Approximate values from a learned model (not first-principles results):

Calculations on FrHf2(AsO4)3 (space group R-3c) with ML-r²SCAN shifted to the HSE06 gap yield a n∞ of 1.72.